Machine-learning estimates, not calculations

surrogate HSE06 hybrid DFT predicts that the Cu-I pair (Cuᵢ–I_As) in aluminium arsenide (remark: shallow levels aren't counted) has a trap level Et − Ev (1+/3+) of 1.09 eV.
ML-HSE06 hybrid DFT predicts that the Be-Ge pair (Beᵢ–Ge_Zn) in zinc(II) oxide (remark: shallow levels aren't counted) has a trap level Et − Ev (2+/4+) of 1.37 eV.
ML-estimated HSE06 hybrid DFT gives the Cl-S pair (Clᵢ–S_N) in gallium(III) nitride (remark: shallow levels aren't counted) a trap level Et − Ev (0/1+) of 1.96 eV.
ML-estimated HSE06 hybrid DFT predicts that the Se-Nb pair (Se_O–Nb_La) in hexagonal lanthanum(III) oxide (remark: shallow levels aren't counted) has a trap level Et − Ev (6+/8+) of 0.45 eV.